formula  space group  system  functional  result
TlAlS2  #15  300 K  ML-r²SCAN  isotopically pure lattice thermal conductivity 0.8 W/(m K)
Cd4Sb2Se9  #7  -  ML-HSE06  estimated band gap 1.6 eV